Properties predicted by machine learning for possibly hypothetical materials (not first-principles results)

GdB₆/AlGaSb₂(001) contact | ML-r2SCAN with HSE06 band edges (remark: this method failed a lab check; 4f levels left out) | Schottky barrier Φ_n 0.40 eV
TaB/Si(110) contact | ML-r2SCAN with HSE06 band edges (remark: this method failed a lab check) | Schottky barrier Φ_n 0.48 eV
ScCu on AlGaN2(0001) | ML-r2SCAN with HSE06 band edges (remark: this method failed a lab check) | Schottky barrier Φ_n 1.32 eV
Ti2N on InP(001) | ML-r2SCAN with HSE06 band edges (remark: this method failed a lab check) | Schottky barrier Φ_n 0.35 eV
Nb₃Ga/ZnO(0001) contact | ML-r2SCAN with HSE06 band edges (remark: this method failed a lab check) | Schottky barrier Φ_n -0.59 eV
Pd3P on 6H-SiC(000-1) | ML-r2SCAN with HSE06 band edges (remark: this method failed a lab check) | Schottky barrier Φ_n 0.87 eV
VNi₂/Si(110) contact, with interfacial O | ML-r2SCAN with HSE06 band edges (remark: this method failed a lab check) | Schottky barrier Φ_n 0.55 eV
Hf5Si3 on InGaAs2(110) | ML-r2SCAN with HSE06 band edges (remark: this method failed a lab check) | Schottky barrier Φ_n -0.13 eV
Pt3Zn on 4H-SiC(000-1) | ML-r2SCAN with HSE06 band edges (remark: this method failed a lab check) | Schottky barrier Φ_n 1.04 eV
CrB/AlGaSb₂(001) contact | ML-r2SCAN with HSE06 band edges (remark: this method failed a lab check) | Schottky barrier Φ_n 0.48 eV
Cu₂Sb/InP(100) contact | ML-r2SCAN with HSE06 band edges (remark: this method failed a lab check) | Schottky barrier Φ_n 0.37 eV
CuAl₂/6H-SiC(0001̄) contact | ML-r2SCAN with HSE06 band edges (remark: this method failed a lab check) | Schottky barrier Φ_n 2.12 eV
Sc₃Si₅/SiGe(100) contact | ML-r2SCAN with HSE06 band edges (remark: this method failed a lab check) | Schottky barrier Φ_n 0.27 eV
Hf₃Si₂/diamond(110) contact | ML-r2SCAN with HSE06 band edges (remark: this method failed a lab check) | Schottky barrier Φ_n 4.30 eV
TiSe/Si(110) contact, with interfacial Zn | ML-r2SCAN with HSE06 band edges (remark: this method failed a lab check) | Schottky barrier Φ_n 0.47 eV
MoPt₂Si₃/GaN(0001) contact | ML-r2SCAN with HSE06 band edges (remark: this method failed a lab check) | Schottky barrier Φ_n 0.82 eV
TiIr₃/Si(100) contact, with interfacial Ti | ML-r2SCAN with HSE06 band edges (remark: this method failed a lab check) | Schottky barrier Φ_n 0.58 eV
TiAl on Ga2AsP(110) | ML-r2SCAN with HSE06 band edges (remark: this method failed a lab check) | Schottky barrier Φ_n 0.84 eV
ScZn/GaN(0001̄) contact | ML-r2SCAN with HSE06 band edges (remark: this method failed a lab check) | Schottky barrier Φ_n 0.35 eV
CaBi₂/GaN(0001̄) contact | ML-r2SCAN with HSE06 band edges (remark: this method failed a lab check) | Schottky barrier Φ_n 0.82 eV
YC₂/Ge(110) contact | ML-r2SCAN with HSE06 band edges (remark: this method failed a lab check) | Schottky barrier Φ_n 0.52 eV
ScCu₂Ga/Si(100) contact, with interfacial Ba | ML-r2SCAN with HSE06 band edges (remark: this method failed a lab check) | Schottky barrier Φ_n 0.12 eV
RhIn/GaP(110) contact | ML-r2SCAN with HSE06 band edges (remark: this method failed a lab check) | Schottky barrier Φ_n 1.35 eV
Be₅Au/InAlAs₂(001) contact | ML-r2SCAN with HSE06 band edges (remark: this method failed a lab check) | Schottky barrier Φ_n 0.52 eV